# Output of a DFT surrogate for materials that may not exist (not simulated directly)

Q: What does ML-DFT (r2SCAN) give for Ge–Sb–S glass (27 at.% Ge, 20 at.% Sb and 53 at.% S) (remark: a learned potential made the glass)?
A: The static dielectric constant is 16.0.